InMgSbTe in No. 156; ML-r²SCAN; bulk modulus 39.8 GPa
PbTiO3 in P4mm, Bi on Pb's site; ML-HSE06 (remark: further charges may be stable); transition level above valence band (+1/0) 2.83 eV
amorphous Fe-B-Al (17 at.% B and 9 at.% Al, balance Fe); ML-r²SCAN (remark: a learned potential made the glass); formation energy 0.00 eV/atom
CsSr4YAs4 in P2/m; ML-HSE06; predicted band gap 1.38 eV
VTi2Sb in No. 5, neutral Ti vacancy, Ti-rich; ML-r²SCAN; formation energy 1.38 eV
ScPd/AlAs(001) contact; ML-r2SCAN with HSE06 band edges (remark: this method failed a lab check); electron barrier 0.59 eV
(102)-oriented HfLa2O5 surface in No. 14, from the bulk band edges; ML-r²SCAN; ionization energy 5.90 eV
Co13Pd in No. 226; ML-r²SCAN; formation energy 0.04 eV per atom
(041)-oriented Bi3Sr6O surface in No. 36; ML-r2SCAN+rVV10; surface energy 0.49 J/m²
V2W2FeB4 in C2/m; ML-r²SCAN; formation energy -0.57 eV per atom
Y2PdSe in Cmcm; ML-HSE06; predicted band gap 0.00 eV
BiZn3PO4F6 in No. 7; ML-r2SCAN+U+rVV10; hole mass 4.2 m_e
(10-1)-oriented C15H10N2O surface in No. 2; ML-r2SCAN+rVV10; surface energy 0.14 J/m²
(10-1)-oriented Zr2O7S surface in No. 5; ML-r2SCAN+rVV10; surface energy 0.85 J/m²
(01-1)-oriented C7H7NS4W surface in No. 2; ML-r2SCAN+rVV10; surface energy 0.14 J/m²
amorphous Sr60P25Si5Al10; ML-r²SCAN (remark: a learned potential made the glass); formation energy -0.67 eV/atom